Al₃Ta₂CoZn₂Hf [Amm2]
functional: ML-r²SCAN
transverse contraction ratio: 0.25

Mg2InO3Cl [P42/mmc]
functional: ML-r2SCAN shifted to the HSE06 gap
photon energy hν at the 10 per micron onset of direct absorption: 5.3 eV

Sc₃As₂S [Immm]
functional: ML-r2SCAN+rVV10
lowest-energy plasmon: 3 eV

TlZnSO₅H [P2₁/m]
functional: ML-r2SCAN+rVV10
K/μ: 2.7